Within ML-r2SCAN meta-GGA, ErTi4Si5AgPt2 [P1] is found to have a resistivity ρ at 300 K of 90 μΩ·cm.
Within ML-r2SCAN meta-GGA, Au2Ge [C2/m] is found to have a bulk modulus K of 96 GPa.
Ba3YCoO6 [R-3c] was studied in ML-HSE06 hybrid DFT, where its estimated VBM–CBM gap equals 4.23 eV.
the Rh(001)/LiF(001) (rock salt type) interface was studied in ML-r²SCAN+rVV10 with HSE06 band edges, where its n-type Schottky barrier height equals 6.41 eV.
Within ML-r²SCAN+rVV10, Ag2H16C17SN2 [P-1] is found to have a modulus of rigidity of 5.3 GPa.
In on Er's site in Er3InS6 [Pnnm] was studied in ML-r²SCAN with HSE06 band edges (remark: further charges may be stable; 4f levels left out), where its donor level (0/+) above Ev equals 0.22 eV.
a tetragonal Fe2B(211)/cubic Li2Te(110) Schottky contact, fit 2 was studied in ML-r²SCAN+rVV10 with HSE06 band edges (remark: this method failed a lab check), where its n-type Schottky barrier height equals 1.06 eV.
Within ML-r²SCAN+rVV10, ZnAlPSe [P3m1] is found to have a ΔEf of -0.77 eV per atom.
Within ML-DFT (PBEsol), ordered Ti2Si0.5Ge0.5B [P6_3/mmc] is found to have a resistivity ρ at 300 K of 21.6 μΩ·cm.
Interstitial Po in Li8Sb2Po [Immm] was studied in ML-DD-RSH-CAM (remark: further charges may be stable), where its donor level (0/+) above Ev equals 0.32 eV.
Within ML-r²SCAN+rVV10, ordered RaSeS3 [P3m1] is found to have a hole effective mass of 0.90 m_e.
Within ML-HSE06+SOC, ZnTe0.5625Se0.4375/In0.375Al0.4375Ga0.1875As, (001) orientation, at the in-plane lattice constant of Zn0.125Cd0.875Se (remark: this method failed a lab check) is found to have a VBM of ZnSe0.4375Te0.5625 relative to In0.375Al0.4375Ga0.1875As of -0.17 eV.
Within ML-r²SCAN+rVV10, C12H8P2N2Se2I [Pc] is found to have an estimated VBM–CBM gap of 1.55 eV.
Within ML-r²SCANh, Hf2ZrSnO8 [P43212] is found to have a static k value of 19.7.
Within ML-r2SCAN meta-GGA, Be9W9N2 (10-1) [P2/m] is found to have a surface energy per unit area of 2.74 J m⁻².
amorphous S50Se41Si9 was studied in ML-HSE06 hybrid DFT (remark: a learned potential made the glass), where its estimated energy gap excluding band tails equals 2.74 eV.